These notes report only estimates from a machine-learned model of what the named methods would give, not calculations or measurements. Some random noise has been added.

For a system consisting of the Sn-on-Ge substitution as a nearest neighbour of an interstitial Na atom in SiGe, ordered as zinc blende (the real alloy is random), the ML-predicted HSE06 complex binding energy (sum of the two neutral formation energies minus that of the neutral pair) is 0.2 eV.
Question: For silicon containing the Zn interstitial attached to the vacancy-centred Al3V cluster, what is the trap binding energy (last interstitial only, all species neutral, positive if trapped) in ML-predicted HSE06? Answer: 3.0 eV.
Estimated pair dissociation energy (energy needed to split the neutral pair into isolated neutral defects) for the nearest-neighbour pair of an extra Zr atom between lattice sites and the Se-on-O substitution in α-quartz SiO2 (ML-predicted HSE06): 0.0 eV.
According to ML-predicted r2SCAN+rVV10, the relaxed separation work for Sn(100) on HfN(001) (rock salt structure) with Si impurities at 2.7e14 cm⁻² where the two meet (remark: this method has passed no lab check, and failed one on pairs that react) equals 1.2 J/m².
The table lists the ML-predicted HSE06 neutral-state binding energy for the nearest-neighbour configuration of a single Be atom replacing Si and Pd at a site normally held by Ge in SiGe (F-43m) as about 0.7 eV.
Density functional theory with ML-predicted HSE06 puts the binding energy (cost of moving the two defects far apart, all species neutral) for the 1NN complex of a single Co interstitial with one Ga atom in place of a host Ti atom in tetragonal SrTiO3 at 3.2 eV.
In ML-predicted HSE06, the pair dissociation energy (energy needed to split the neutral pair into isolated neutral defects) associated with ZnTe with Bi on the Zn sublattice sitting right next to La substituting for Zn is about 0.6 eV.
The table lists the ML-predicted r2SCAN segregation energy (dopant energy at the best interface site minus that inside the semiconductor) for Te occupying one Si site in the interfacial region of Pt/Si(001) (remark: an idealized interface) as about -1.7 eV.
Density functional theory with ML-predicted HSE06 puts the neutral-state binding energy for crystalline InGaZnO4, with Ga and Zn ordered in rows containing the Be_Zn substitutional defect and the Li_Zn substitutional defect as nearest neighbours at 0.82 eV.
For Cd on a host lattice site and a single vanadium interstitial in adjacent positions in the silicon lattice, the association energy (energy released on pairing, with all species neutral) expected from ML-predicted HSE06 is about 2.2 eV.
For reference, the ML-predicted HSE06 attachment energy (one extra neutral interstitial joining a neutral cluster, positive if bound) for one C atom in an interstitial position bound to a vacancy decorated with three Se on adjacent substitutional sites in germanium is about 1.2 eV.
ML-predicted HSE06 predicts the defect binding energy (pair and separate parts all uncharged, positive means bound) for vanadium at a site normally held by Al and Re occupying one Al site in adjacent positions in the AlN lattice to be about 0.1 eV.
For a system consisting of the nearest-neighbour configuration of a single Pd atom replacing Si and the Ga_Si substitutional defect in SiGe, ordered as zinc blende (the real alloy is random) (remark: all defects neutral), the ML-predicted HSE06 defect-pair binding energy is 0.2 eV.
At the ML-predicted HSE06 level, the binding energy (neutral pair relative to its separate neutral parts, positive if bound) for a complex of Ag at a site normally held by Ge and interstitial Au at nearest-neighbour separation in SiGe, ordered as zinc blende (the real alloy is random) is 1.9 eV.
The ML-predicted r2SCAN prediction for the minimum segregation energy (interface minus semiconductor interior, at the most favourable site) of interstitial Ru at the interface of LaGa2 on Si(110) (remark: an idealized interface) is -2.1 eV.
Estimated dopant segregation energy (positive if the dopant prefers the semiconductor interior to every interface site) for the CuSe2/Si(001) heterointerface hosting the Ru_i defect (remark: an idealized interface) (ML-predicted r2SCAN): -1.0 eV.
For the P-on-As substitution adjacent to Cr substituting for Al in zinc-blende AlAs, ML-predicted HSE06 gives the defect binding energy (pair and separate parts all uncharged, positive means bound) as about 0.6 eV.
